Estimated by a model fitted to DFT

| formula | theory | remark | ideal work of separation [J/m^2] |
|---|---|---|---|
| hexagonal TaB2(10-11) grown on Mn5Si3-type Y5Si3(10-10) | estimated r2SCAN+rVV10 | - | 3.3 |
| MAX-phase V2GaC(0001) grown on SnSe(100) [Pnma] | estimated r2SCAN+rVV10 | this method failed a lab check: work of separation | 2.6 |
| tetragonal V8N(100) grown on tetragonal CoGa3(001) | estimated r2SCAN+rVV10 | - | 3.9 |
| Ag(001) on Sc2Si2O7(110) (thortveitite structure) | estimated r2SCAN+rVV10 | this method failed a lab check: a work of adhesion's change between two substrates | 0.6 |
| rhombohedral Sb2Te3(0001) grown on zinc-blende BN(110) | estimated r2SCAN+rVV10 | - | 0.3 |
| cubic GeTe(100) grown on rhombohedral TlBiTe2(10-14) | estimated r2SCAN+rVV10 | - | 0.5 |
| Fm-3m PbSe(111) on Fm-3m SrCl2(111) | estimated r2SCAN+rVV10 | - | 0.2 |
| NiAl(110)–MoB(112) interface | estimated r2SCAN+rVV10 | this method has passed no lab check, and failed one on pairs that react | 3.5 |
| hexagonal TiSe(10-10) grown on A15 Nb3Au(100) | estimated r2SCAN+rVV10 | - | 2.3 |
| TiSi2(001) [Fddd] grown on orthorhombic ScSi(001) | estimated r2SCAN+rVV10 | - | 2.4 |
| Zn(0001)–Pd2Si(10−11) interface | estimated r2SCAN+rVV10 | this method has passed no lab check, and failed one on pairs that react | 2.1 |
| face-centered cubic Al(110) grown on TiSi2(111) [Fddd] | estimated r2SCAN+rVV10 | - | 2 |